{"formula": "HfTi2Mn9", "sg": "#166", "xc": "ML-DFT (r2SCAN)", "lowest plasmon energy [eV]": 14}
{"formula": "HfMn3Zn2Cr2N2", "sg": "#156", "xc": "ML-DFT (r2SCAN)", "lowest plasmon energy [eV]": 14}
{"formula": "ZrIr6Zn5", "sg": "Cmmm", "xc": "ML-DFT (r2SCAN)", "lowest plasmon energy [eV]": 19}
{"formula": "Rh12Ga3As", "sg": "#123", "xc": "ML-DFT (r2SCAN)", "lowest plasmon energy [eV]": 21}
{"formula": "HfMg8Ga4Ni3", "sg": "#160", "xc": "ML-DFT (r2SCAN)", "lowest plasmon energy [eV]": 14}
{"formula": "Sr2Mo3Sb3", "sg": "#187", "xc": "ML-DFT (r2SCAN)", "lowest plasmon energy [eV]": 13}
{"formula": "YV7SnPd15Au42", "sg": "#65", "xc": "ML-DFT (r2SCAN)", "lowest plasmon energy [eV]": 16}
{"formula": "La3Ag4Zn2", "sg": "#12", "xc": "ML-DFT (r2SCAN)", "lowest plasmon energy [eV]": 11}
{"formula": "LaAgAs2", "sg": "Pbcm", "xc": "ML-DFT (r2SCAN)", "lowest plasmon energy [eV]": 14}
{"formula": "Zr2V2Ga4RuW2", "sg": "P-4m2", "xc": "ML-DFT (r2SCAN)", "lowest plasmon energy [eV]": 19}
{"formula": "Pb5Mn2Bi2", "sg": "Cmce", "xc": "ML-r2SCAN+rVV10", "lowest plasmon energy [eV]": 13}
{"formula": "CaSb5Ge2", "sg": "Immm", "xc": "ML-DFT (r2SCAN)", "lowest plasmon energy [eV]": 15}